Estimates, from a fitted model

Q: What is the ML-estimated linear thermal expansion coefficient of Cr0.97H0.03Si2.33?
A: 11.4 ppm/°C.